Calculated results with some random noise added

compound  symmetry  case  functional  remark  result
baddeleyite-type hafnia  -  Nb–Si complex (Nb(Hf)–Si(Hf))  approximate HSE06  -  ε(2+/+) − E_v 0.47 eV
4H-silicon carbide  P6₃mc  Al–vacancy complex (Al(Si)–V(Si))  approximate HSE06  Al_Si–v_Si(0) can rearrange into a lower defect; Al_Si–v_Si(-1) can rearrange into a lower defect; Al_Si–v_Si can rearrange into a lower defect  acceptor ionization energy (0/-) 0.89 eV
α-quartz silica  -  F–vacancy complex (F(O)–V(O))  approximate HSE06  F_O–v_O(+3) may not be converged  ε(3+/+) − E_v 2.39 eV
theta-aluminum oxide  -  Mg–N complex (Mg(Al)–N(O))  approximate HSE06  -  acceptor ionization energy (0/-) 1.8 eV
beta-gallium(III) oxide  -  In–Ti complex (In(Ga)–Ti(Ga))  approximate HSE06  -  ε(+/0) − E_v 3.29 eV
β-silicon nitride  -  Al–Al complex (Al(Si)–Al(Si))  approximate HSE06  -  ε(-/2-) − E_v 1.61 eV
GaN (gallium nitride)  -  N interstitial  approximate HSE06  -  ε(2+/+) − E_v -0.1 eV
AlN (aluminum nitride)  -  Be–Be complex (Be(Al)–Be(Al))  approximate HSE06  the host may rearrange around Be_Al–Be_Al(+1)  ε(+/-) − E_v 0.53 eV
molybdenite (molybdenum disulphide)  P6₃/mmc  Cl–vacancy complex (Cl(S)–V(S))  approximate HSE06  -  acceptor ionization energy (0/-) 0.75 eV
zinc-blende CdTe  F-43m  Na on Cd's site next to a vacancy of Cd  approximate HSE06  -  ε(-/3-) − E_v 1.08 eV
monoclinic zirconium dioxide  P2₁/c  F–F complex (F(O)–F(O))  approximate HSE06  -  ε(2+/+) − E_v 4.91 eV
InP (indium phosphide)  -  In vacancy  approximate HSE06  v_In can rearrange into a lower defect  ε(-/2-) − E_v 0.34 eV
InGaZnO₄ (IGZO)  P2/m  Zn–vacancy complex (Zn(Ga)–V(Ga)), ordered alloy phase  approximate HSE06  Zn_Ga–v_Ga(-4) may not be converged  ε(3-/4-) − E_v 2.45 eV
ordered Hf₀.₅Zr₀.₅O₂  Pc  F–Ta complex (F(O)–Ta(Hf)), ordered alloy phase  approximate HSE06  -  ε(+/2-) − E_v 4.95 eV
MgO  Fm-3m  N on O's site next to a vacancy of Mg  approximate HSE06  N_O–v_Mg(+5) may not be converged; N_O–v_Mg(+3) can rearrange into a lower defect; N_O–v_Mg can rearrange into a lower defect  ε(5+/3+) − E_v -0.1 eV